Estimated by a model fitted to DFT

compound & theory & remark & work of separation [J/m²] \\
\hline
Ru5Si3 (110) (Pbam) on a HfO2 (110) (Fm-3m) substrate & ML-estimated r2SCAN+rVV10 & this method failed a lab check: work of separation & 1.66 \\
PdTe2 (0001) (P-3m1) on a Co2Al9 (101) (P21/c) substrate & ML-estimated r2SCAN+rVV10 & - & 1.66 \\